Surrogate-model predictions

AlB2 (10-11)/wurtzite CuI (10-10) interface / ML-predicted r²SCAN+rVV10 (remark: this method failed a lab check: work of separation) / work of separation: 0.77 J/m2
Au (100)/CuSbS2 (001) interface / ML-predicted r²SCAN+rVV10 (remark: this method failed a lab check: work of separation) / work of separation: 1.16 J/m2
WB2 (0001)/GeF2 (101) interface / ML-predicted r²SCAN+rVV10 (remark: this method failed a lab check: work of separation) / work of separation: 1.61 J/m2
Be (0001) bonded to Ga-terminated Ti2GaC (0001) / ML-predicted r²SCAN+rVV10 (remark: this method has passed no lab check, and failed one on pairs that react) / work of separation: 2.47 J/m2
Pd3Te2 (021)/Gd2BiO2 (001) interface / ML-predicted r²SCAN+rVV10 / work of separation: 2.45 J/m2
Zn (0001)/BaI2 (101) interface / ML-predicted r²SCAN+rVV10 (remark: this method failed a lab check: work of separation) / work of separation: 0.25 J/m2
Mo (110)/NiMnSb (110) interface / ML-predicted r²SCAN+rVV10 / work of separation: 3.49 J/m2
ZrGe (010)/Ta6S (100) interface / ML-predicted r²SCAN+rVV10 / work of separation: 3.2 J/m2
Cmcm ScGe(010) on F-43m AlP(100) / ML-predicted r²SCAN+rVV10 (remark: this method failed a lab check: work of separation) / work of separation: 1.88 J/m2
Ru (0001) bonded to ReO3 (110) / ML-predicted r²SCAN+rVV10 (remark: this method has passed no lab check, and failed one on pairs that react) / work of separation: 1.3 J/m2
InGaO3 (0001)/SrCO3 (001) interface / ML-predicted r²SCAN+rVV10 / work of separation: 0.92 J/m2
Mg (10-10)/LiO (0001) interface / ML-predicted r²SCAN+rVV10 (remark: this method failed a lab check: work of separation) / work of separation: 10.52 J/m2
Fe (110)/SrIn2O4 (001) interface / ML-predicted r²SCAN+rVV10 (remark: this method failed a lab check: work of separation) / work of separation: 1.81 J/m2
IrO2 (100)/NbAu2 (10-11) interface / ML-predicted r²SCAN+rVV10 / work of separation: 3.41 J/m2
Cmcm NiB(010) on Pm-3m YPt3(100) / ML-predicted r²SCAN+rVV10 / work of separation: 4.54 J/m2
P4/nmm InBi(001) on Pm-3m YB6(111) / ML-predicted r²SCAN+rVV10 / work of separation: 0.62 J/m2
P63/mmc Ru(10-10) on P6/mmm TaB2(10-11) / ML-predicted r²SCAN+rVV10 / work of separation: 4.81 J/m2
ZrTe2 (0001)/YGe3 (001) interface / ML-predicted r²SCAN+rVV10 / work of separation: 0.63 J/m2
PtCoO2 (0001)/AlF3 (0001) interface / ML-predicted r²SCAN+rVV10 (remark: this method failed a lab check: work of separation) / work of separation: 1.23 J/m2
TlF (100)/Si (110) interface / ML-predicted r²SCAN+rVV10 / work of separation: 0.38 J/m2
Pm-3n Nb3Au(100) on Pm-3m ScPd3(100) / ML-predicted r²SCAN+rVV10 / work of separation: 4.04 J/m2
CdZnTe2 (100) [zincblende (110)]/GaSb (110) interface / ML-predicted r²SCAN+rVV10 / work of separation: 1.02 J/m2
Fd-3m MgCu2(110) on P42/ncm AuBr(001) / ML-predicted r²SCAN+rVV10 (remark: this method failed a lab check: work of separation) / work of separation: 0.8 J/m2
SrHg (110)/PtIn2 (110) interface / ML-predicted r²SCAN+rVV10 / work of separation: 1.65 J/m2
HgIn (01-12)/BaAg5 (10-10) interface / ML-predicted r²SCAN+rVV10 / work of separation: 1.41 J/m2
ThRh3 (100)/InOF (101) interface / ML-predicted r²SCAN+rVV10 (remark: this method failed a lab check: work of separation) / work of separation: 2.06 J/m2
NbAu2 (11-20)/CoSn2 (100) interface / ML-predicted r²SCAN+rVV10 / work of separation: 2.36 J/m2
Ta6S (001)/CuPN2 (110) interface / ML-predicted r²SCAN+rVV10 (remark: this method failed a lab check: work of separation) / work of separation: 4.32 J/m2
KrF2 (112)/CaHI (001) interface / ML-predicted r²SCAN+rVV10 / work of separation: 0.23 J/m2
Sr4P2O (001)/Si2CN4 (100) interface / ML-predicted r²SCAN+rVV10 / work of separation: 1.15 J/m2
Pm-3m Cu3Au(110) on P-3m1 SiTe2(0001) / ML-predicted r²SCAN+rVV10 / work of separation: 1.53 J/m2
CaF2 (111)/CaCd2As2 (0001) interface / ML-predicted r²SCAN+rVV10 / work of separation: 0.33 J/m2